AgTiF6 [P-1, triclinic], at 300 K | ML-r2SCAN | isotopically pure κ_ph: 1.99 W/(m·K)